Ca2Zn3Ga [P63/mmc, No. 194] by ML-r2SCAN → elastic stiffness constant C13 29 GPa
CsTi2B2Ru [C2, No. 5] by ML-r2SCAN → elastic stiffness constant C13 19 GPa
NaTi2(PO4)3 [C2/m] by ML-r2SCAN → elastic stiffness constant C13 67 GPa
HfNi6Si4 [P-6m2, No. 187] by ML-r2SCAN → elastic stiffness constant C13 156 GPa
TaCaMnAl [I-4m2, No. 119] by ML-r2SCAN → elastic stiffness constant C13 43 GPa
Ba2MnTa2O8 [C2/c, No. 15] by ML-r²SCAN+U → elastic stiffness constant C13 77 GPa
Mo16H14FeN6Au4 [P-1, No. 2] by ML-r²SCAN+rVV10 → elastic stiffness constant C13 134 GPa
K4MnI6 [R-3c, No. 167] by ML-r²SCAN+U+rVV10 → elastic stiffness constant C13 8 GPa
Cu5Ag2Ir [I4/mmm, No. 139] by ML-r2SCAN → elastic stiffness constant C13 146 GPa
Ca3PdZn [Cmcm, No. 63] by ML-r2SCAN → elastic stiffness constant C13 24 GPa
SrSn3Te4 [P4/mmm, No. 123] by ML-r²SCAN+rVV10 → elastic stiffness constant C13 14 GPa
La3In5Ge2Pd4Au6 [P-3m1, No. 164] by ML-r2SCAN → elastic stiffness constant C13 77 GPa